Estimates, from a fitted model

Columns: ML-estimated E_g [eV]; ML-estimated melting point [kelvin]
SnCuScS3: 1.25 1218
Eu4I5.1Cl0.9O: 2.46 1099
Rb3Ca3Cr3Se8S: 1.34 1323
TlPrS2: 2.01 1507
RbBa2Cu3S5: 0.71 1241
Hg0.3Zn0.7Te (Pmn21): 1.19 1217
K0.5Ag1.5ZnAlF7: 5.06 950
V0.95W0.05O2 (#136): 0.65 1852